Predictions of a model fitted to DFT for possibly hypothetical materials:

Zr2Co2Rh2ZnAl (P-4m2), (001) surface; ML-DFT-r2SCAN; work function Φ 4.11 eV